A fitted model's guesses for possibly hypothetical materials (not simulated directly):

BaSiP12 (space group P4/mmm) by ML-DFT (r2SCAN) => Debye velocity 3.17 km s⁻¹
Bi2YGd3O9 (space group Cc), at 300 K by ML-DFT (r2SCAN) => wavenumber below which vibrational modes carry 50% of the heat current 34.0 cm-1